Machine-learning estimates, not calculations

Within ML-predicted HSE06, substitutional Mg on the Zr site in the first coordination shell of Be substituting for Zr in monoclinic ZrO2 is found to have a binding energy of the neutral pair of 1.4 eV.
The 1NN complex of an extra Co atom between lattice sites with Ge substituting for Al in α-Al2O3 was studied in surrogate HSE06, where its binding energy (positive if they attract) (Ge_Al(+1) + Co_i(+2) → Ge_Al–Co_i(+3)) equals -0.97 eV.
Within surrogate HSE06, nitrogen substituting for carbon paired with a lithium interstitial in 4H-SiC is found to have a binding energy, neutral complex from neutral partners of 1.25 eV.
A single Mo atom replacing In adjacent to one Cr atom in an interstitial position in bixbyite In2O3 was studied in surrogate HSE06, where its E_B (neutral) equals 0.72 eV.
The 1NN complex of a single Si vacancy with the Mn interstitial in silicon was studied in ML-HSE06, where its binding energy (positive if they attract) (v_Si(0) + Mn_i(+1) → v_Si–Mn_i(+1)) equals 2.51 eV.
Ca on Si's site next to Ta on Si's site in zircon (ZrSiO4) was studied in ML-estimated HSE06, where its association energy for Ca_Si(0) + Ta_Si(+1) → Ca_Si–Ta_Si(+1) equals 0.5 eV.
A K atom at an interstitial site beside Ti on the Hf site in HfO2 (Pca21) was studied in surrogate HSE06, where its binding energy (attraction positive) for Ti_Hf(-2) + K_i(+1) → Ti_Hf–K_i(-1) equals 0.96 eV.
Within surrogate HSE06, the nearest-neighbour configuration of Ag at a site normally held by Ga and the Zn-on-Ga substitution in zinc-blende GaAs (F-43m) is found to have a binding energy in the neutral charge state of 0.17 eV.
Within ML-HSE06, the S_O substitutional defect paired with the Cr_i defect at nearest-neighbour distance in rutile GeO2 is found to have a binding energy of the complex formed via S_O(0) + Cr_i(+3) → S_O–Cr_i(+3) of 0.28 eV.
Within ML-estimated HSE06, the Hf_Zn-Zr_Zn pair in zinc-blende ZnSe is found to have a binding energy (positive if they attract) (between neutral defects) of 0.14 eV.
The N_O-Be_i pair in A-type La2O3 was studied in estimated HSE06, where its charge-neutral pair binding energy equals 1.69 eV.
Within ML-estimated HSE06, a single Zr atom replacing Si paired with Au at a site normally held by Ge at nearest-neighbour distance in zinc-blende SiGe (an ordered alloy) is found to have a pair binding energy at total charge -2 of 0.56 eV.